Rough figures, taken from calculations and perturbed at random

1. SiC (space group P63mc), Al migration by the interstitial mechanism, 4H, charge +3: approximate hybrid DFT (HSE06) ΔE_m for migration in the (0 0 1) plane 2.81 eV
2. monoclinic zirconia (space group P21/c), complex of a Cl-on-O substitution and an Y-on-Zr substitution (Cl_{O}–Y_{Zr}): approximate hybrid DFT (HSE06) (remark: the host may rearrange around Cl_O(+3); the host may rearrange around Y_Zr(+1)) binding energy (positive means attraction) for Fermi level at the host's own trapped hole's level 0.72 eV
3. hexagonal lanthanum oxide, migration of the Ge_{La}–V_{La} pair, 2- charge state: approximate DFT (r2SCAN) (remark: The lowest form's or the saddle's largest moves, in the smaller cell and then in HSE06, add up to over 0.8 Å, so HSE06's value is less sure) ΔE_m for migration in the (0 0 1) plane 2.3 eV
4. ordered crystalline IGZO, Mn_{i} diffusion, 2+ charge state, unpaired electrons: 5: approximate hybrid DFT (HSE06) (remark: In r2SCAN a form with the displaced host atom further from the guest, or the host further rearranged, lies up to 0.4 eV below the lowest compact form) migration barrier E_m in the [0 1 0] direction 0.4 eV
5. wurtzite GaN (space group P63mc), C on Ga's site next to P on N's site: approximate hybrid DFT (HSE06) (remark: C_Ga–P_N(+1) can rearrange into a lower defect; C_Ga–P_N can rearrange into a lower defect; at or just beyond a band edge in HSE06) (+/0) charge transition level below the CBM -0.21 eV
6. beta-gallium oxide, complex of a C-on-O substitution and a Mg-on-Ga substitution (C_{O}–Mg_{Ga}): approximate hybrid DFT (HSE06) (0/-) charge transition level above the VBM 3.78 eV
7. monoclinic hafnium oxide (space group P21/c), complex of a Ca-on-Hf substitution and a Si-on-Hf substitution (Ca_{Hf}–Si_{Hf}): approximate hybrid DFT (HSE06) (remark: some electrons of Ca_Hf–Si_Hf(-3) may be the host's own; some electrons of Ca_Hf–Si_Hf(-4) may be the host's own; Ca_Hf–Si_Hf(-4) may not be converged) (3-/4-) charge transition level below the CBM -0.08 eV
8. α-quartz silica (space group P3221), complex of an As-on-Si substitution and a P-on-Si substitution (As_{Si}–P_{Si}): approximate hybrid DFT (HSE06) binding energy (positive means attraction) for (As_{Si}–P_{Si})^2+ formed from As_{Si}^+ + P_{Si}^+ -0.94 eV
9. alpha-tin monoxide, complex of a K-on-Sn substitution and H at an interstitial site (K_{Sn}–H_{i}): approximate hybrid DFT (HSE06) binding energy (positive means attraction) for neutral defects 1.87 eV
10. zincblende gallium arsenide, migration of the N_{As}–V_{As} pair, 1+ charge state: approximate DFT (r2SCAN) migration barrier in all three dimensions 2.65 eV
11. alpha-Al2O3 (space group R-3c), Ga on Al's site next to Zn on Al's site: approximate hybrid DFT (HSE06) (remark: some electrons of Ga_Al–Zn_Al(-3) may be the host's own) (-/3-) charge transition level above the VBM 7.7 eV
12. h-boron nitride (space group P63/mmc), complex of a B antisite on the N site and H at an interstitial site (B_{N}–H_{i}): approximate hybrid DFT (HSE06) binding energy (positive means attraction) for E_F at midgap 2.19 eV